Calculated results with some random noise added

formula & space group & case & functional & remark & result \\
\hline
sinoite (Si2N2O) & - & pair made of C on the N site and a vacant O site & approximate DFT-HSE06 & at or just beyond a band edge in HSE06 & (−2/−3) CTL above the VBM 6.51 eV \\
zinc-blende GaP & - & diffusion of the Se_P-Va_P complex, +2 charge state & approximate DFT-r2SCAN & The guest and the vacancy have formal charges of one sign, so they may repel, and be kept together only by the definition; The lowest form's or the saddle's largest moves, in the smaller cell and then in HSE06, add up to over 0.8 Å, so HSE06's value is less sure & migration barrier in all three dimensions 2.56 eV \\
bixbyite In2O3 & - & pair made of Zr on the In site and H at an interstitial site & approximate DFT-HSE06 & - & E_bind (energy released on pairing) for Zr_In• + H_i• → (Zr_In-H_i)•• -0.33 eV \\
zinc-blende ZnS & F-43m & Cl on S's site next to Na on Zn's site & approximate DFT-HSE06 & - & E_bind (energy released on pairing) for Cl_S• + Na_Zn′ → (Cl_S-Na_Zn)× 1.09 eV \\
4H-SiC & - & Hf_i diffusion, +4 charge state & approximate DFT-r2SCAN & - & ΔEm for migration in the (0 0 1) plane 1.82 eV \\
w-AlN & - & pair made of B on the Al site and C on the N site & approximate DFT-HSE06 & - & E_bind (energy released on pairing) for neutral defects 0.46 eV \\
InGaZnO4 & P2/m & pair made of a Ga-on-Zn antisite and a Ga-on-Zn antisite, compositionally ordered alloy & approximate DFT-HSE06 & - & E_bind (energy released on pairing) for p-type limit, EF = Ev -0.32 eV \\
wurtzite BeO & - & Ar_i diffusion, neutral & approximate DFT-r2SCAN & - & migration barrier in all three dimensions 1.43 eV \\
cubic diamond (C) & - & pair made of substitutional Be and substitutional P & approximate DFT-HSE06 & - & E_bind (energy released on pairing) for Be_C′ + P_C• → (Be_C-P_C)× 1 eV \\
alpha-quartz SiO2 & P3221 & Ga on Si's site next to S on O's site & approximate DFT-HSE06 & - & E_bind (energy released on pairing) for Ga_Si× + S_O• → (Ga_Si-S_O)• 2.78 eV \\
rhombohedral YOF & - & Pt_i diffusion, +2 charge state & approximate DFT-HSE06 & In r2SCAN the search met a form with two or more host atoms on other elements' sites, 2.5 eV under the path's top; The r2SCAN search in 96 sites also met a path whose top is at only about 2.0 eV & ΔEm for migration in the (0 0 1) plane 2.92 eV \\
monoclinic ZrO2 & P21/c & Ti on Zr's site next to a vacancy of O & approximate DFT-HSE06 & - & acceptor ionization energy (0/−1) 4.97 eV \\